{"compound": "Al3Mg3Sc2(010)", "space_group": "No. 6", "method": "ML-r2SCAN", "workfunction [eV]": 3.8}